Learned estimates of DFT results for real and hypothetical materials (not calculations):

Formula	Symmetry	Theory	Formation energy from the elements [eV per atom]
C₁₆H₁₂CdN₂O₈	P2/c, no. 13	ML-r²SCAN+rVV10	-0.4
Rb2O14Te3	P1	ML-r²SCAN+rVV10	-0.8
Pd-Ag compound PdAg₄	C2/m, no. 12	ML-r2SCAN	0.0
barium gallium germanide Ba₆GaGe₂	Immm, no. 71	ML-r2SCAN	-0.5
Al₃Mg₂₁P₁₆Pt₄₀	R3, no. 146	ML-r2SCAN	-0.8
Au₂Se₇Sr₃	R-3m, no. 166	ML-r2SCAN	-1.0
Ge₁₆Mg₇O₄₀Sn	C2, no. 5	ML-HSE06	-1.9
AsMn₂Se	P2/c, no. 13	ML-r²SCAN+rVV10	-0.6